{"formula": "ZnSeO4", "sg": "No. 166", "xc": "ML-DFT-r2SCAN", "effective mass of electrons [m₀]": 0.40}
{"formula": "UO3", "sg": "Pm-3m", "xc": "ML-DFT-r2SCAN", "effective mass of electrons [m₀]": 10.4}
{"formula": "SbAsH12C6S4", "sg": "No. 42", "xc": "ML-r2SCAN+rVV10", "effective mass of electrons [m₀]": 1.55}
{"formula": "ThAg2I4BrCl", "sg": "Pc", "xc": "ML-r2SCAN+rVV10", "effective mass of electrons [m₀]": 5.4}
{"formula": "Bi4Sb4Te3SeBr4", "sg": "R-3m", "xc": "ML-r2SCAN+rVV10", "effective mass of electrons [m₀]": 0.202}
{"formula": "SnRbBO3", "sg": "No. 198", "xc": "ML-DFT-r2SCAN", "effective mass of electrons [m₀]": 1.60}
{"formula": "Y3BSe6", "sg": "No. 36", "xc": "ML-r2SCAN+rVV10", "effective mass of electrons [m₀]": 0.81}
{"formula": "Mn4Co3O14", "sg": "No. 8", "xc": "ML-r2SCAN+U", "effective mass of electrons [m₀]": 9.1}